Surrogate-model predictions for materials that may not exist (not simulated directly).

ML-r²SCAN run on Cu2TiO4 [P4_122, tetragonal] finished: mean linear thermal expansion at 300 K = 8.4 ppm/K
ML-r2SCAN, quasi-harmonic to first order run on MgMnS2 [P-4m2, tetragonal] finished: mean linear thermal expansion at 300 K by r2SCAN = 4.4 10⁻⁶/K
ML-r2SCAN, quasi-harmonic to first order run on Sr2Zr3Mn4Sn4Ge4 [P-1, triclinic] finished: mean linear thermal expansion at 300 K by r2SCAN = 14.3 10⁻⁶/K
ML-r2SCAN, quasi-harmonic to first order run on Rb4Zn23 [Pm-3n, cubic] finished: mean linear thermal expansion at 300 K by r2SCAN = 22.5 10⁻⁶/K
ML-r²SCAN run on Ba3Sr3Co8Si8 [P4/mmm] finished: mean linear thermal expansion at 300 K = 12.1 ppm/K
ML-r2SCAN, quasi-harmonic to first order run on Li3Cu2In4 [P-3m1, trigonal] finished: mean linear thermal expansion at 300 K by r2SCAN = 26.5 10⁻⁶/K
ML-r2SCAN, quasi-harmonic to first order run on HfTa2Co2GaInSn2 [P3m1] finished: mean linear thermal expansion at 300 K by r2SCAN = 7.2 10⁻⁶/K
ML-r²SCAN run on Tb3GdIn2Ga6O16 [P-4, tetragonal] finished: mean linear thermal expansion at 300 K = 8.0 ppm/K
ML-r2SCAN+rVV10, quasi-harmonic to first order run on LuYTe3 [P63/m] finished: mean linear thermal expansion at 300 K by r2SCAN = 10.2 10⁻⁶/K
ML-r2SCAN, quasi-harmonic to first order run on Si4Te2O3 [P3m1, trigonal] finished: mean linear thermal expansion at 300 K by r2SCAN = 10.0 10⁻⁶/K
ML-r2SCAN, quasi-harmonic to first order run on HfTaBeSi [P2_1/m, monoclinic] finished: mean linear thermal expansion at 300 K by r2SCAN = 6.4 10⁻⁶/K
ML-r2SCAN, quasi-harmonic to first order run on Sr3Ge5 [Cmcm, orthorhombic] finished: mean linear thermal expansion at 300 K by r2SCAN = 18.0 10⁻⁶/K